Caption: F2 unit cell. ML-estimated C_44: 0.67 GPa.